Machine-learning estimates, not calculations

The Ge_Sn-P_O pair in rutile SnO2 was studied in ML-estimated HSE06, where its binding energy of the pair in charge state +3 equals 1.4 eV.

A complex of a beryllium atom occupying a gallium site and lutetium in place of one gallium atom in zinc-blende GaSb was studied in ML-HSE06, where its binding energy of the neutral pair equals 0.1 eV.